- triclinic Be2 Ge3 Mg1 Se9 (space group P-1), at a temperature of 300 K: ML-r2SCAN+rVV10 lattice thermal conductivity of a polycrystal with 100 nm grains 1.80 W/m·K
- monoclinic B1 F2 Li1 O3 Zn2 (space group P21/c), at a temperature of 300 K: ML-r2SCAN lattice thermal conductivity of a polycrystal with 100 nm grains 2.40 W/m·K
- monoclinic Li3 Pt1 S9 Se3 Ta1 (space group Cm), at a temperature of 300 K: ML-r2SCAN+rVV10 lattice thermal conductivity of a polycrystal with 100 nm grains 1.30 W/m·K
- rhombohedral lanthanum sulfide (La2S3) (space group R-3c), at a temperature of 300 K: ML-r2SCAN lattice thermal conductivity of a polycrystal with 100 nm grains 2.13 W/m·K
- orthorhombic Br13 Ir2 Pt1 Tl1 (space group Fdd2), at a temperature of 300 K: ML-r2SCAN+rVV10 lattice thermal conductivity of a polycrystal with 100 nm grains 0.368 W/m·K
- orthorhombic Mg1 Mn1 Se2 (space group Pna21), at a temperature of 300 K: ML-r2SCAN+rVV10 lattice thermal conductivity of a polycrystal with 100 nm grains 4.4 W/m·K
- orthorhombic Ac1 Cs1 O3 Zn1 (space group Cmcm), at a temperature of 300 K: ML-r2SCAN+rVV10 lattice thermal conductivity of a polycrystal with 100 nm grains 1.71 W/m·K
- triclinic Li1 O8 S2 Sr1 (space group P-1), at a temperature of 300 K: ML-r2SCAN lattice thermal conductivity of a polycrystal with 100 nm grains 1.08 W/m·K